Estimates, from a fitted model

For each compound: ML-estimated bulk modulus [gigapascals]; ML-estimated formation enthalpy [eV per atom]; ML-estimated Debye temperature Θ_D [kelvin]
Cs2Ho2PtI6Br6 = 11.4, -1.49, 104
MgRh2Se4 = 87, -0.70, 242
Te4Mo0.4W1.6 = 36.1, -0.16, 150
Ge0.03TePb0.97 = 40.9, -0.35, 169
Ga2Be3Ge6O18 = 149, -2.23, 551
Sn2S7 = 25.9, -0.40, 232
LaN0.7708Br0.1692 = 99, -1.70, 307
orthorhombic SnTeO4 (#52) = 57, -1.51, 297
Cs1.9K0.1SnBr6 = 11.0, -1.50, 116
Cs2MgO2 = 37.9, -1.96, 211
Co0.9Ti0.1NiSb = 149, -0.23, 346
VCrS4 = 44.2, -0.88, 332
Eu2Hg3TeO5 = 77, -1.72, 191
CeIn3Sb4 = 56, -0.43, 201
NaCaMg2Cl7 = 27.6, -2.33, 271
BaCu2O3 = 77, -1.53, 315
cubic Pd2Mo3O (#213) = 293, -0.46, 379
NiO12 = 13.1, -0.05, 288
cubic Tb0.9Eu0.1O (#225) = 145, -3.21, 368